A fitted model's guesses for materials that may not exist (not simulated directly)

With ML-r2SCAN+rVV10, we obtain for the MnBr₂ bilayer (remark: this method failed a lab check) an ideal work of separation of 0.20 J m⁻².
Calculations on O vacancy (Vac_O) diffusion in In1 Li1 Na1 O4 Y1 (space group R3m) (ion charge: -2, path: the easiest) with ML-HSE06 on a learned potential's paths yield a migration barrier of 0.8 eV.
With ML-r2SCAN+rVV10 with HSE06 band edges, we obtain for the Ta₃N₅ (110)–TiN (001) interface an n-type barrier height of 0.2 eV.
Calculations on Ag1 Pd6 V1(0 0 1) surface (space group P4/mmm) with an ML model of the study of adsorption in HSE06 (starting from r2SCAN's structures) yield a HSE06-calculated sulfur adsorption energy ΔE_S of -1.7 eV.
Calculations on ScCo₂ on an AlGaAs₂ (110) substrate with ML-DFT-r2SCAN yield an interfacial energy of 0.4 J m⁻².
With ML-RPBE, we obtain for Cu3 Ni1 Pt4(1 0 3) surface (space group I4/mmm) a DFT (RPBE) adsorption energy for S* of -1.5 eV.
With an ML model of a dielectric-dependent hybrid + SOC, we obtain for the β-Al₁.₂₅In₀.₅Ga₀.₂₅O₃/β-(AlₓGa₁₋ₓ)₂O₃ (x = 0.375) heterojunction on a (2̄01) β-Al₁.₅In₀.₂₅Ga₀.₂₅O₃ substrate (remark: this method failed a lab check) a conduction band offset of β-Al₀.₇₅Ga₁.₂₅O₃ with respect to β-Al₁.₂₅In₀.₅Ga₀.₂₅O₃ of 0.0 eV.
With ML-DFT-PBEsol, we obtain for Ca11 Ga4 Ge13 In6 Zn3 (space group P6̄m2) an intrinsic resistivity at 300 K of 58 μΩ-cm.
Calculations on Ni4 O30 Rb15 Sr6 Ta5 (space group C2/m) with ML-r2SCAN and r2SCAN+rVV10 yield an ε_s of 13.
Calculations on Br2 Cd1 (space group P3̄m1) (temperature: 300) with ML-r2SCAN+rVV10 yield a mean κ_lat at 300 K with no phonon–isotope scattering (r2SCAN phonon BTE) of 1.8 W/m-K.
With ML-r2SCAN+rVV10, we obtain for Bi₂S₃ (100) grown on Ni₃S₂ (101̄1) (remark: this method failed a lab check) a work of separation W_sep of 0.6 J m⁻².
With ML-DFT-r2SCAN, we obtain for a RuSn gate electrode on amorphous Al₂O₃ (remark: a learned potential made the glass) a work of separation W_sep without relaxation of 0.3 J m⁻².
With ML-DFT-r2SCAN, we obtain for Y2ScPtC (space group Cmcm) a predicted E_gap of 0.0 eV.
Calculations on a Ca antisite on the At site in At1 Ca2 N1 (space group R3̄m) with ML-DFT-HSE06 (remark: further charges may be stable) yield an acceptor ionization energy (0/-) of 2.1 eV.
Calculations on Bi6 La17 O36 Tm1 (space group P1) with ML-DFT-r2SCAN (remark: 4f levels left out) yield a predicted E_gap of 3.0 eV.
With ML-DFT-r2SCAN, we obtain for Ag1 In1 Mg2 (space group Imm2) a plasma frequency ω_p of 7.0 eV.
Calculations on the (53-1) surface of Cs5Ga3GeSe10 (space group C2/c) with ML-DFT-r2SCAN yield an IP of 4.3 eV.
Calculations on amorphous Zr49Al34Hf17 oxide with ML-r2SCAN with HSE06's shift (remark: a learned potential made the glass; this method failed a lab check) yield a predicted E_g (Tauc) of 5.3 eV.
With ML-DFT-PBEsol, we obtain for Mo2 Pt2 V1 (space group R3̄m) a formation energy from the elements of -0.3 eV/atom.
With ML-r2SCAN+rVV10, we obtain for a-As₃₀Ge₄₁S₂₉ (remark: a learned potential made the glass) an E_form of 0.0 eV/atom.
Calculations on O8 Ru5 Sr1(1 0 0) surface (space group P4₃32) with ML-RPBE yield a DFT (RPBE) adsorption energy for H* of -0.6 eV.
With ML-DFT-r2SCAN, we obtain for Ir with B in solid solution (600 K) a Gibbs energy of GB segregation of -1.7 eV.
Calculations on a-Hf₀.₆₂La₀.₂₇Y₀.₁₁O₁.₈₁ with ML-r2SCAN+rVV10 (remark: a learned potential made the glass) yield a Young modulus of 119 GPa.
With ML-DFT-r2SCAN, we obtain for Ba2 Rh1(0 1 0) surface (space group Pnma) a surface formation energy of 0.4 J m⁻².